# Learned estimates of DFT results for possibly hypothetical materials (not calculations)

Crystal & Symmetry & Case & Method & Unrelaxed formation energy [eV] \\
\hline
Co$_{2}$Al$_{9}$ & P2$_{1}$/c & Va$_{Co}^{×}$, Co-rich regime & ML-r2SCAN & 2.7 \\
VPt & Pmma & neutral V vacancy, V-rich & ML-r2SCAN & 2.6 \\
Ba3YIr2Te9 & P63/mmc & neutral Ba vacancy, Ba-rich & ML-r2SCAN & 5.0 \\
Bi$_{2}$(TeO$_{3}$)$_{3}$ & P2$_{1}$/c & Va$_{Bi}^{×}$, Bi-rich regime & ML-r2SCAN & 9 \\
IrSn$_{2}$ & Fm-3m & Va$_{Ir}^{×}$, Ir-rich regime & ML-r2SCAN & 1.6 \\
SrIrO$_{3}$ & C2/c & Va$_{Ir}^{×}$, Ir-rich regime & ML-r2SCAN & 3.3 \\
Cr3GeC & Cmcm & neutral Ge vacancy, Ge-rich & ML-r2SCAN & 2.0 \\
SmAlZr & P-3m1 & Va$_{Sm}^{×}$, Sm-rich regime & ML-r2SCAN+rVV10 & 2.8 \\